Surrogate-model predictions

Calculations on Sb on the Zn sublattice in the first coordination shell of a single Cu atom replacing Zn in B4 ZnO with estimated HSE06 yield a fixed-charge binding energy for Cu_Zn(0) + Sb_Zn(+1) → Cu_Zn–Sb_Zn(+1) of 0.4 eV.

With ML-predicted HSE06, we obtain for one Li atom in place of a host Be atom and substitutional Si on the O site on neighbouring sites in wurtzite BeO a binding energy associated with Li_Be(-1) + Si_O(-2) → Li_Be–Si_O(-3) of -0.95 eV.